Surrogate-model predictions

{"formula": "monoclinic ZrO2", "case": "H at an interstitial site neighboring a W atom occupying a Zr lattice site", "xc": "ML-estimated HSE", "remark": "shallow levels aren't counted", "(2+/1+) double donor level above the valence band [eV]": 3.25}
{"formula": "alpha-SnO", "case": "Cl at an interstitial site neighboring a P atom occupying a Sn lattice site", "xc": "surrogate HSE", "pair binding energy (energy cost of separating the pair) for neutral pair from neutral constituents [eV]": 1.41}
{"formula": "wurtzite AlN", "sg": "P63mc", "case": "Hf atom occupying an Al lattice site neighboring a Cl atom occupying a N lattice site", "xc": "ML-HSE", "remark": "shallow levels aren't counted", "(3+/2+) triple donor level below the conduction band [eV]": 2.26}
{"formula": "wurtzite ZnO", "case": "P atom occupying a Zn lattice site neighboring an Al atom occupying a Zn lattice site", "xc": "ML-predicted HSE", "remark": "shallow levels aren't counted", "(4+/2+) transition level above the valence band [eV]": 1.34}
{"formula": "rutile GeO2", "sg": "P42/mnm", "case": "Be on Ge's site next to N on O's site", "xc": "ML-HSE", "remark": "shallow levels aren't counted", "(1-/2-) double acceptor level above the valence band [eV]": 1.81}
{"formula": "zinc-blende InP", "sg": "F-43m", "case": "Ta atom occupying an In lattice site neighboring a Sn atom occupying an In lattice site", "xc": "ML-HSE", "pair binding energy (energy cost of separating the pair) for (Sn(In)–Ta(In))²⁺ from Sn(In)¹⁺ + Ta(In)¹⁺ [eV]": -0.27}
{"formula": "β-Ga2O3", "sg": "C2/m", "case": "N atom occupying an O lattice site neighboring a C atom occupying an O lattice site", "xc": "ML-predicted HSE", "pair binding energy (energy cost of separating the pair) for (C(O)–N(O))⁵⁺ from C(O)⁴⁺ + N(O)¹⁺ [eV]": 0.79}
{"formula": "zinc-blende GaAs", "sg": "F-43m", "case": "As on Ga's site next to interstitial Fe", "xc": "ML-predicted HSE", "pair binding energy (energy cost of separating the pair) for (As(Ga)–Fe(i))²⁺ from As(Ga)¹⁺ + Fe(i)¹⁺ [eV]": 0.07}
{"formula": "molybdenite (MoS2)", "sg": "P63/mmc", "case": "Zn atom occupying a Mo lattice site neighboring a C atom occupying a S lattice site", "xc": "ML-HSE", "remark": "shallow levels aren't counted", "(2-/3-) triple acceptor level above the valence band [eV]": 1.32}
{"formula": "bixbyite In2O3", "case": "Cu–vacancy pair moving on the In sublattice, q=-4", "xc": "estimated r²SCAN", "migration barrier [eV]": 1.96}
{"formula": "wurtzite BeO", "sg": "P63mc", "case": "Si atom occupying a Be lattice site neighboring a Na atom occupying a Be lattice site", "xc": "estimated HSE", "remark": "shallow levels aren't counted", "(2+/1+) double donor level above the valence band [eV]": 0.07}
{"formula": "bixbyite Sc2O3", "case": "Y–vacancy pair moving on the Sc sublattice, q=-3", "xc": "ML-estimated r²SCAN", "migration barrier [eV]": 2.76}
{"formula": "alpha-Al2O3", "sg": "R-3c", "case": "O interstitial neighboring a Ca atom occupying an Al lattice site", "xc": "ML-estimated HSE", "remark": "shallow levels aren't counted", "(0/1-) acceptor level above the valence band [eV]": 1.89}
{"formula": "rutile SnO2", "sg": "P42/mnm", "case": "N atom occupying an O lattice site neighboring an I atom occupying an O lattice site", "xc": "surrogate HSE", "pair binding energy (energy cost of separating the pair) for (I(O)–N(O))³⁺ from I(O)¹⁺ + N(O)²⁺ [eV]": 0.48}
{"formula": "polar orthorhombic HfO2", "sg": "Pca21", "case": "Ni at an interstitial site neighboring H at an interstitial site", "xc": "ML-predicted HSE", "pair binding energy (energy cost of separating the pair) for (H(i)–Ni(i))³⁻ from H(i)¹⁻ + Ni(i)²⁻ [eV]": 0.36}
{"formula": "BN", "sg": "P63/mmc", "case": "Br migration by the vacancy mechanism, hexagonal, on N's site, paired with a vacancy of N, charge -1", "xc": "ML-estimated r²SCAN", "migration barrier [eV]": 5.66}